ML estimates for possibly hypothetical materials (not simulated directly).

compound, space group, case, method, ionization potential (IP) [eV]
CaTcSiO5 (11-1), No. 15, from the bulk band edges, ML-DFT-r2SCAN, 5.51
Ba3In2S5F2 (100), No. 139, from the bulk band edges, ML-DFT-HSE06, 5.42
Ca2Ni(OH)6 (110), No. 14, from the bulk band edges, ML-DFT-r2SCAN, 4.66
BiScSe3, C2/m, "(010) surface, from the bulk band edges", ML-DFT-HSE06, 5.58
NaLiO (101), No. 62, from the bulk band edges, ML-DFT-HSE06, 4.00
LiReO4, I41/a, "(101) surface, from the bulk band edges", ML-DFT-r2SCAN, 8.07
Cs2Te4O9 (102), No. 122, from the bulk band edges, ML-DFT-HSE06, 5.93
Sr2CaIrO6, P21/c, "(100) surface, from the bulk band edges", ML-DFT-r2SCAN, 5.19
Al2VBO6 (102), No. 62, from the bulk band edges, ML-r2SCAN+U, 6.12
Cl3VN3, Cmcm, "(001) surface, from the bulk band edges", ML-DFT-r2SCAN, 6.72
Zn2InPN4 (110), No. 31, from the bulk band edges, ML-DFT-HSE06, 5.63
ZnInF3 (10-10), No. 194, from the bulk band edges, ML-DFT-r2SCAN, 5.62
KNa2Cl3 (0001), No. 164, from the bulk band edges, ML-DFT-HSE06, 7.05
PbB4O7, Pmn21, "(010) surface, from the bulk band edges", ML-DFT-HSE06, 7.45
SrMg2Bi2 (10-10), No. 164, from the bulk band edges, ML-DFT-HSE06, 3.08
SrMg2O3 (011), No. 71, from the bulk band edges, ML-DFT-r2SCAN, 3.60
Y2TiO5 (210), No. 62, from the bulk band edges, ML-DFT-r2SCAN, 6.60
Y2Au5Cl21 (10-2), No. 13, from the bulk band edges, ML-DFT-r2SCAN, 7.92
La2PbO5 (101), No. 62, from the bulk band edges, ML-DFT-HSE06, 6.43
Ga2Si2O7 (110), No. 11, from the bulk band edges, ML-DFT-HSE06, 9.23
Ba4TaVBi2S12 (010), No. 36, from the bulk band edges, ML-DFT-r2SCAN, 5.84
TiTaSbO6 (10-12), No. 163, from the bulk band edges, ML-DFT-HSE06, 6.28
Ce2Sc4Be3Te4S8 (100), No. 3, from the bulk band edges, ML-DFT-HSE06, 5.40
ZnInCrS4 (001), No. 74, from the bulk band edges, ML-DFT-HSE06, 6.72